Surrogate-model predictions

aluminum (111) covered by terbium arsenide (100) / surrogate r2SCAN+rVV10 / work per unit area to separate the interface into two free surfaces: 1.16 J/m^2
lanthanum niobate (010) covered by Nb3Pt (110) / surrogate r2SCAN+rVV10 (remark: this method failed a lab check: work of separation) / work per unit area to separate the interface into two free surfaces: 1.86 J/m^2
P4/mmm CuAu(001) on Fd-3m Fe3O4(110) / surrogate r2SCAN+rVV10 / work per unit area to separate the interface into two free surfaces: 1.81 J/m^2
magnesium telluride (10-10) covered by zirconium nitride (100) / surrogate r2SCAN+rVV10 (remark: this method failed a lab check: work of separation) / work per unit area to separate the interface into two free surfaces: 0.72 J/m^2
beryllium telluride (111)A covered by indium phosphide (111)A / surrogate r2SCAN+rVV10 / work per unit area to separate the interface into two free surfaces: 1.29 J/m^2
strontium chloride (111) covered by gallium selenide (0001) [P63/mmc] / surrogate r2SCAN+rVV10 / work per unit area to separate the interface into two free surfaces: 0.18 J/m^2
Hf3Ge2 (110) covered by Pt3Si (11-1) / surrogate r2SCAN+rVV10 / work per unit area to separate the interface into two free surfaces: 4.65 J/m^2
germanium (111) covered by RbErS2 (0001) / surrogate r2SCAN+rVV10 / work per unit area to separate the interface into two free surfaces: 0.35 J/m^2
potassium tetrachloropalladate(II) (100) covered by tantalum (111) / surrogate r2SCAN+rVV10 (remark: this method failed a lab check: work of separation) / work per unit area to separate the interface into two free surfaces: 1.5 J/m^2
thorium (110) covered by titanium monosilicide (110) / surrogate r2SCAN+rVV10 / work per unit area to separate the interface into two free surfaces: 2.68 J/m^2
Rb2P3 (111) covered by PdP2O6 (010) / surrogate r2SCAN+rVV10 / work per unit area to separate the interface into two free surfaces: 1.09 J/m^2
CaMgC2O6 (10-14) covered by scandium borate (10-14) / surrogate r2SCAN+rVV10 / work per unit area to separate the interface into two free surfaces: 1.75 J/m^2
ruthenium (0001) covered by lanthanum monoselenide (100) / surrogate r2SCAN+rVV10 / work per unit area to separate the interface into two free surfaces: 2.32 J/m^2
LiGa (111) covered by lithium (110) / surrogate r2SCAN+rVV10 / work per unit area to separate the interface into two free surfaces: 1.13 J/m^2
NdSF (001) covered by zinc selenide (100) / surrogate r2SCAN+rVV10 / work per unit area to separate the interface into two free surfaces: 0.87 J/m^2
copper (111) covered by ScPd3 (110) / surrogate r2SCAN+rVV10 / work per unit area to separate the interface into two free surfaces: 3.23 J/m^2
Sr3P2O8 (0001) covered by barium metasilicate (001) / surrogate r2SCAN+rVV10 / work per unit area to separate the interface into two free surfaces: 1 J/m^2
Pt3Sn(111) on LaOBr(001) (matlockite structure) / surrogate r2SCAN+rVV10 (remark: this method failed a lab check: a work of adhesion's change between two substrates) / reversible work per unit area to separate the interface into two free surfaces: 0.43 J/m^2
Cu3Al (001) covered by Ru2Si (001) / surrogate r2SCAN+rVV10 / work per unit area to separate the interface into two free surfaces: 3.96 J/m^2
lead selenide (111) covered by AuSn (10-10) / surrogate r2SCAN+rVV10 (remark: this method failed a lab check: work of separation) / work per unit area to separate the interface into two free surfaces: 0.51 J/m^2
hafnium disilicide (021) covered by platinum (111) / surrogate r2SCAN+rVV10 / work per unit area to separate the interface into two free surfaces: 4.45 J/m^2
trigonal germanium dioxide (10-10) covered by lanthanum borate (011) / surrogate r2SCAN+rVV10 / work per unit area to separate the interface into two free surfaces: 1.82 J/m^2
holmium monosulfide (100) covered by SRO (100) / surrogate r2SCAN+rVV10 / work per unit area to separate the interface into two free surfaces: 2.47 J/m^2
TmMg (110) covered by tantalum nitride (10-11) [P-62m] / surrogate r2SCAN+rVV10 / work per unit area to separate the interface into two free surfaces: 3.25 J/m^2
Pmn21 Cu2ZnSiS4(010) on P-3m1 Pr2O2Se(0001) / surrogate r2SCAN+rVV10 / work per unit area to separate the interface into two free surfaces: 0.58 J/m^2
Pm-3m ScPt(110) on R-3m RbHoSe2(10-14) / surrogate r2SCAN+rVV10 (remark: this method failed a lab check: work of separation) / work per unit area to separate the interface into two free surfaces: 1.06 J/m^2
Immm V3B4(110) on P21/m HfSe3(001) / surrogate r2SCAN+rVV10 (remark: this method failed a lab check: work of separation) / work per unit area to separate the interface into two free surfaces: 1.1 J/m^2
bismuth oxyselenide (112) covered by Ru2B3 (10-11) / surrogate r2SCAN+rVV10 (remark: this method failed a lab check: work of separation) / work per unit area to separate the interface into two free surfaces: 1.47 J/m^2
PtSb (10-10) covered by Sc3InN (111) / surrogate r2SCAN+rVV10 / work per unit area to separate the interface into two free surfaces: 2.43 J/m^2
wurtzite-structured beryllium oxide (10−10) with a zirconium (0001) overlayer / surrogate r2SCAN+rVV10 (remark: this method failed a lab check: a work of adhesion's change between two substrates) / reversible work per unit area to separate the interface into two free surfaces: 1.24 J/m^2
Fm-3m NiSi2(110) on P-6m2 MoP(10-10) / surrogate r2SCAN+rVV10 / work per unit area to separate the interface into two free surfaces: 1.85 J/m^2
ZrRu (111) covered by LuMg (111) / surrogate r2SCAN+rVV10 / work per unit area to separate the interface into two free surfaces: 4.32 J/m^2